Machine-learning estimates, not calculations

1. monoclinic zirconium(IV) oxide (P2<sub>1</sub>/c, #14), F<sub>O</sub>-Cr<sub>i</sub>: estimated HSE binding energy (positive if they attract) (F_O(+1) + Cr_i(0) → F_O–Cr_i(+1)) 0.1 eV
2. monoclinic hafnium(IV) oxide (P2<sub>1</sub>/c, #14), Mo<sub>Hf</sub>-W<sub>Hf</sub>: estimated HSE binding energy (positive if they attract) (between neutral defects) 0.05 eV